* LaLu6In5O18 (space group No. 8): ML-r2SCAN meta-GGA energy of formation -3.0 eV/atom
* amorphous Pb45Te31Se24: ML-r²SCAN with HSE06's shift (remark: a learned potential made the glass; this method failed a lab check) predicted Tauc gap 1.0 eV
* 36.8Ta2O5–23.2La2O3–40SiO2 glass (mol%): ML-r²SCAN with HSE06's shift (remark: a learned potential made the glass; this method failed a lab check) predicted Tauc gap 5.1 eV
* Ca3La6Te2W3O25 (space group No. 113): ML-r2SCAN meta-GGA static permittivity 21
* HfB2 on a Si(111) substrate, with Hf segregation: ML-r²SCAN with HSE06 band edges (remark: this method failed a lab check) electron barrier 0.4 eV
* Zr6HgTe2 (space group No. 189): ML-r2SCAN meta-GGA phonon-limited resistivity at 300 K 80 μΩ cm
* 60.7La2O3–27.9SiO2–8.2HfO2–3.3Ta2O5 glass (mol%): ML-r²SCAN+rVV10 (remark: a learned potential made the glass) Young's modulus 82 GPa
* SrCa2F6 (space group No. 164): ML-r²SCAN+rVV10 hole mass 4 m_e